Estimates, from a fitted model

ML-estimated enthalpy of formation [eV per atom]
Ho$_{2}$W$_{4}$O$_{11}$ is -2.65
CoF$_{5}$ is -1.44
V$_{4}$CO$_{3}$ is -1.75
NaTiN2 is -1.09
AgSe (#12) is -0.10
Re3P7 is -0.47
Lu$_{5}$Sb$_{2}$O$_{12}$ is -3.18
YbNi13 (Fm-3c) is -0.12
Cs$_{2}$SnF$_{6}$ is -2.98
Mn$_{5}$Ni is -0.09
CrH$_{8}$SN$_{6}$O$_{23}$ is -0.73
RbAuI$_{4}$ is -0.63
YFe is -0.05
CeSi$_{4}$ is -0.41
Nb$_{3}$I$_{6}$Br$_{2}$ is -0.75
Os0.5Pt0.5Cl4 is -0.54
Cs$_{3}$Li(WO$_{4}$)$_{2}$ is -2.36
MgHCl is -1.25
CIO is -0.39
La$_{2}$Bi (#139) is -0.87
Mg15Zn0.94Ni0.06O16 is -3.04
K3TlCoO3 is -1.33
ScK$_{2}$ is 0.12
Ni3Bi (Pmmn) is -0.02
ZnSi$_{2}$ is 0.00
Rb$_{4}$CuO$_{3}$ is -1.27
Sn$_{3}$Au$_{7}$ is -0.10
NiPd6Pt12 is -0.01
Zn3O4 is -1.50
Gd6WO12 (R-3) is -3.53
PrMn2 is -0.04
PrP7 is -0.53